# Values estimated by a neural network for materials that may not exist (not calculations)

| formula | symmetry | functional | absorption cross section per particle volume (C$_{abs}$/V) for a small sphere immersed in water, 700 to 1350 nm [μm²/μm³] |
|---|---|---|---|
| Al$_{2}$Ni$_{3}$Y | P-1 | ML-r2SCAN | 5.32 |
| Sc5RhAg4 | P4/mmm | ML-r2SCAN | 9.6 |
| Zr2PN | Cmcm | ML-r2SCAN | 4.89 |
| YCu6In6 | Immm | ML-r2SCAN | 4.60 |